# ML estimates for possibly hypothetical materials

Rb2GeSb2Se6 (P-3) by ML-r2SCAN+rVV10 → effective mass of electrons 0.5 m_0
C6H6NNaO3Se (P21/c) by ML-r2SCAN+rVV10 → effective mass of electrons 5 m_0